Surrogate-model predictions

Task: estimate the estimated HSE06 result for vanadium at an interstitial site adjacent to Cu at an interstitial site in 4H-SiC.
Answer: binding energy of the complex (positive = bound) for Cu_{i}^-1 + vanadium_{i}^0 -> (Cu_{i}–vanadium_{i})^-1 1.17 eV

Task: estimate the ML-estimated HSE06 result for substitutional Si on the Hf sublattice beside Sc substituting for Hf in monoclinic HfO2 [P21/c].
Answer: binding energy in the neutral charge state 0.68 eV

Q: What does surrogate HSE06 give for the Zr_Ga-C_i pair in β-Ga2O3?
A: The association energy for Zr_Ga(+1) + C_i(0) → Zr_Ga–C_i(+1) is 0.25 eV.

Task: estimate the ML-predicted HSE06 result for a nearest-neighbor pair of Y on the Al site and O in place of one N atom in wurtzite AlN [P63mc].
Answer: binding energy (positive if they attract) (Fermi level at the conduction band's bottom) 0.95 eV

Task: estimate the surrogate HSE06 result for Mg at a site normally held by Zr with substitutional Nb on the Zr site as its nearest neighbour in monoclinic ZrO2.
Answer: complex binding energy, Mg_Zr(-2) + Nb_Zr(+1) → Mg_Zr–Nb_Zr(-1) 0.55 eV

Task: estimate the ML-predicted HSE06 result for a complex of one Ag atom in place of a host Hf atom and one Ta atom in place of a host Hf atom at nearest-neighbour separation in HfZrO4 [Pc] (an ordered alloy).
Answer: binding energy (positive if they attract) (Ag_Hf(+1) + Ta_Hf(+1) → Ag_Hf–Ta_Hf(+2)) 0.08 eV

Q: What does ML-HSE06 give for interstitial Cl beside K on the Al site in α-Al2O3?
A: The binding energy (positive if they attract) (Fermi level at the valence band's top) is 0.1 eV.

Q: What does ML-predicted HSE06 give for N on C's site next to interstitial Cl in diamond?
A: The complex binding energy, N_C(+1) + Cl_i(0) → N_C–Cl_i(+1) is 2.02 eV.

Task: estimate the estimated HSE06 result for the 1NN complex of Nb at a site normally held by Ga with Li substituting for Ga in wurtzite GaN [P63mc].
Answer: neutral complex dissociation energy 5.29 eV

Q: What does surrogate HSE06 give for antimony replacing a silicon atom next to a Fe_i interstitial in silicon?
A: The binding energy at E_F = mid-gap is -0.17 eV.

Q: What does ML-predicted HSE06 give for Ta on In's site next to interstitial Co in cubic In2O3?
A: The binding energy (positive if they attract) (between neutral defects) is -0.51 eV.

Q: What does ML-HSE06 give for substitutional As on the O sublattice next to substitutional Br on the O sublattice in rutile GeO2?
A: The equilibrium binding energy at the valence band's top is -1.01 eV.

Task: estimate the estimated HSE06 result for Se on O's site next to interstitial N in tetragonal SrTiO3.
Answer: binding energy of the +5 complex 0.22 eV

Q: What does surrogate HSE06 give for one Cu atom in an interstitial position next to an interstitial Cu atom in quartz (SiO2) [P3221]?
A: The pair binding energy (Cu_i(-1) + Cu_i(-1) → Cu_i–Cu_i(-2)) is 0.05 eV.

Q: What does surrogate HSE give for a complex of a substitutional Sn atom and a substitutional vanadium atom in α-germanium?
A: The binding energy for Sn_{Ge}⁰ + vanadium_{Ge}⁺¹ → (Sn_{Ge}–vanadium_{Ge})⁺¹ (> 0 is attractive) is 0.17 eV.

Q: What does ML-predicted HSE06 give for a silver atom occupying a zinc site next to an O_i interstitial in InGaZnO4 [P2/m] (an ordered alloy)?
A: The reaction energy gain for Ag_Zn(-1) + O_i(0) → Ag_Zn–O_i(-1) is 0.11 eV.